Surrogate-model predictions

{"formula": "4H-SiC", "case": "one Na atom in an interstitial position immediately neighbouring substitutional Mg on the C site", "xc": "estimated HSE06", "binding energy (positive if they attract) (Mg_C(-2) + Na_i(+1) → Mg_C–Na_i(-1)) [eV]": 1.5}
{"formula": "θ-Al2O3", "case": "P at a site normally held by O paired with Ba on the Al sublattice at nearest-neighbour distance", "xc": "ML-estimated HSE06", "remark": "shallow levels aren't counted", "+4/+2 thermodynamic level (from VBM) [eV]": 1.1}
{"formula": "HfZrO4", "sg": "Pc", "case": "zirconium at an oxygen site beside an As_Zr substitution, an ordered alloy", "xc": "estimated HSE06", "binding energy (positive if they attract) (Fermi level at the conduction band's bottom) [eV]": 1.83}
{"formula": "monoclinic HfO2", "case": "Ag_Hf substitution next to Nb at a Hf site", "xc": "estimated HSE06", "pair binding energy for a Fermi level at mid-gap [eV]": 0.97}
{"formula": "monoclinic ZrO2", "case": "Cl on O's site next to S on O's site", "xc": "ML-HSE06", "binding energy (positive if they attract) (between neutral defects) [eV]": 0.38}
{"formula": "β-Ga2O3", "case": "Lu at a site normally held by Ga in the first coordination shell of S on the O sublattice", "xc": "estimated HSE06", "remark": "shallow levels aren't counted", "+4/+2 ionization level above the VBM [eV]": 1.22}
{"formula": "beta-Si3N4", "sg": "P63/m", "case": "La_Si-V_Si pair", "xc": "surrogate HSE06", "remark": "shallow levels aren't counted", "ε(-3/-4) above the valence band maximum [eV]": 3.91}
{"formula": "alpha-quartz SiO2", "sg": "P3221", "case": "Fe_i-H_i complex", "xc": "ML-estimated HSE06", "remark": "shallow levels aren't counted", "+2/+1 ionization level above the VBM [eV]": 2.32}